compound & symmetry & functional & remark & predicted band-gap energy [eV] \\
\hline
La$_{42}$Fe$_{2}$Co$_{5}$Ir$_{7}$Rh$_{7}$ & P$\bar{3}$1c, trigonal & ML-r²SCAN & - & 0.00 \\
Cs$_{6}$Ca$_{2}$Zr$_{7}$As$_{2}$O$_{22}$ & Amm2, orthorhombic & ML-r²SCAN & - & 3.21 \\
Sc$_{6}$Zn$_{6}$Ni$_{3}$Pt & P$\bar{6}$2m, hexagonal & ML-r²SCAN & - & 0.00 \\
Gd$_{2}$Hf$_{2}$Al & Immm, orthorhombic & ML-r²SCAN & - & 0.00 \\
Ga7Te8 & P4332 & ML-r2SCAN+rVV10 & - & 0.09 \\
Cs4RbPu3O12 & I4/mmm & ML-r²SCAN & - & 0.54 \\
C10H16N6O6 & P21/c & ML-r2SCAN+rVV10 & - & 3.45 \\
Th2ZrTi5Pt10 & C2/m & ML-r²SCAN & - & 0.00 \\
Mg$_{6}$NbIr$_{3}$Au$_{6}$ & Amm2, orthorhombic & ML-r²SCAN & - & 0.00 \\
Ni15S32 & R-3 & ML-r2SCAN+D4 & - & 0.00 \\
Dy$_{5}$CoPo$_{2}$ & Pnma, orthorhombic & ML-r2SCAN+rVV10 & 4f levels left out & 0.00 \\
Ag$_{2}$Sb$_{9}$Rh & C2/m, monoclinic & ML-r2SCAN+rVV10 & - & 0.00 \\